{"formula": "3C-SiC(110) covered by ScPt", "xc": "ML-r2SCAN with HSE06 band edges", "remark": "this method failed a lab check", "Schottky barrier Φn [eV]": 0.70}
{"formula": "CaAu5 on Si(001), with segregated C", "xc": "ML-r2SCAN with HSE06 band edges", "remark": "this method failed a lab check", "Schottky barrier Φn [eV]": 0.46}
{"formula": "β-Ga2O3(001) covered by Pd2Ga", "xc": "ML-r2SCAN with HSE06 band edges", "remark": "this method failed a lab check", "Schottky barrier Φn [eV]": 1.21}
{"formula": "Ta2Si on ZnTe(001)", "xc": "ML-r2SCAN with HSE06 band edges", "remark": "this method failed a lab check", "Schottky barrier Φn [eV]": 1.36}
{"formula": "InAlP2(110) covered by HfOs", "xc": "ML-r2SCAN with HSE06 band edges", "remark": "this method failed a lab check", "Schottky barrier Φn [eV]": 0.93}
{"formula": "SiGe(100) covered by CaAg", "xc": "ML-r2SCAN with HSE06 band edges", "remark": "this method failed a lab check", "Schottky barrier Φn [eV]": 0.35}
{"formula": "EuSi2 on ZnSe(110)", "xc": "ML-r2SCAN with HSE06 band edges", "remark": "this method failed a lab check", "Schottky barrier Φn [eV]": 0.64}
{"formula": "CdTe(001) covered by PtBi2", "xc": "ML-r2SCAN with HSE06 band edges", "remark": "this method failed a lab check", "Schottky barrier Φn [eV]": 0.46}